compound & theory & interface energy [J/m²] \\
\hline
ScCu/Si(111) & ML-r²SCAN & -0.55 \\